Output of a DFT surrogate for known or invented materials:

crystal; symmetry; functional; remark; result
VNb14As; P4/mmm; ML-r²SCAN; -; colour CIELAB (L*) 81
MnIr; Cmcm; ML-r²SCAN; -; universal anisotropy index 0.5
Zr6PtGa; Pm-3; ML-r²SCAN; -; interband ε2 (1.25 eV) 46
Ca4Ir2Si3; C2/m; ML-r²SCAN; -; resistivity times mean free path along best axis 16 ×10⁻¹⁶ Ω m²
Cs6Pa3Tl3Se8S4; P-1; ML-r²SCAN+rVV10 shifted to the HSE06 gap; -; refractive index at 589 nm 2.5
BaTh2Al2Sn2; Immm; ML-r²SCAN; -; longitudinal sound speed 3.8 km/s
Sr14Pb3Au2C2N2; P-3m1; ML-r²SCAN; -; resistivity times mean free path 71 ×10⁻¹⁶ Ω m²
Cs2NaAl3F12; P2_1/m; ML-r²SCAN; -; highest phonon frequency 761 cm-1
La2NbAu3Al4; P-4m2; ML-r²SCAN; probably metallic, and in good metals electrons carry most of the heat; minimum lattice thermal conductivity 0.62 W/(m K)
Ba4Ti11O26; P1; ML-r²SCAN; -; elastic constant (C33) 234 GPa
La7Mg17Ir7Pt; Pmm2; ML-r²SCAN; -; longitudinal sound speed 3.8 km/s
MgRuRh4Ga2; P4/mmm; ML-r²SCAN; -; elastic constant (C13) 163 GPa
BaLaZn4Ge2; P3; ML-r²SCAN; -; elastic constant (C11) 112 GPa
Fe6TiAu5; Cmmm; ML-r²SCAN; -; hydrostatic bulk modulus 155 GPa
CuScMo2O8; C2/c; ML-HSE06; -; electronic polarisability 22 Å³ per formula unit
Cmcm TiSi2(010) on R-3c Al2O3(01-12); -; ML-r²SCAN+rVV10; -; shortest distance across 2.0 Å
Be7P3SeN9; Pmm2; ML-r²SCAN+rVV10; -; density 3.5 g/cm³
Mg6Zn13Ir6Rh3C9; Cm; ML-r²SCAN; -; reflectance (550 nm) 46 %
VNi2O(PO4)2; Pnma; ML-r²SCAN+U; -; density 4.0 g/cm³
Cs2InOCl5; C2/c; ML-r²SCAN+rVV10; -; gap slope with pressure 12 meV/GPa
Fe3CO6; P1; ML-r²SCAN+U; -; log moment slope with log volume 0.1
MnGeCl6; R-3; ML-r²SCAN+U; -; distance to the next conduction band of its spin 1.1 eV
Sr4Ru12B3As; Im-3m; ML-r²SCAN; -; unscreened plasma energy of free electrons 3.5 eV
ZrFe5C; P4/mmm; ML-r²SCAN; -; size of the spin polarisation at Fermi level 39 %